Q: What does ML-r²SCAN give for Nb4HfSc (space group P63mc)?
A: The total magnetic moment per atom is 0.001 μB/atom.

Q: What does ML-r2SCAN+rVV10 give for C6H7BrN2O2 (space group P-1)?
A: The density of states effective mass for electrons is 6.4 m₀.